Approximate values: calculated results with some random noise added.

As for F_i–Mg_Zn in InGaZnO4 (P2/m, #10, an ordered alloy) (remark: Mg_Zn–F_i can rearrange into a lower defect), the acceptor ionization energy (0/-1) with approximate PBE0 comes out at about 1.41 eV.
For a system consisting of S in place of Ge at the interface of GaAs on Ge(001) (1.55×10¹⁴ per cm²), the approximate DFT-HSE06 dopant segregation energy (interface minus Ge bulk) is about -0.70 eV.
[approximate DFT-r2SCAN] The unrelaxed work of separation for Mo3Ca/amorphous HfO2 (remark: a learned potential made the glass) is about 2.6 J m⁻².
Using approximate DFT-HSE06, we find that the metastable (-1/-2) double acceptor level below the conduction band for O_i–Si_N in β-Si3N4 (remark: Si_N–O_i can rearrange into a lower defect) is 0.27 eV.
When H_i–In_Cd in sphalerite-type CdTe is treated with approximate DFT-HSE06, the (+2/0) transition level above the valence band is 0.7 eV.
Approximate DFT-HSE06 pairing energy (energy cost of separating the pair) for neutral pair from neutral constituents for Si on In's site next to Si on In's site in CuAu-I ordered InGaAs2 (P-4m2, an ordered alloy): about -0.72 eV.
According to approximate DFT-r2SCAN, the (+2/+1) double donor level above the valence band for N on O's site next to a vacancy of O in beta-Ga2O3 (C2/m) equals about 0.79 eV.
Based on approximate PBE0, the (+1/0) donor level above the valence band for Li_Zn–Hf_In in InGaZnO4 (P2/m, #10, an ordered alloy) is estimated at 0.48 eV.
For the pairing energy (energy cost of separating the pair) for (Mg_Al-V_Al)^{-4} formed from Mg_Al^{-1} + V_Al^{-3} for V_Al–Mg_Al in wurtzite AlN (P63mc, #186) (remark: Mg_Al–v_Al(-4) may not be converged; Mg_Al–v_Al can rearrange into a lower defect; v_Al can rearrange into a lower defect), the approximate PBE0 value is about -1.14 eV.
Evaluating the valence-band offset (AlGaN2 minus ZrS2) for Pmc21 AlGaN2(110) [wurtzite (10-10)] on P-3m1 ZrS2(0001) with approximate r2SCAN+rVV10 with HSE06 band edges gives about -0.28 eV.
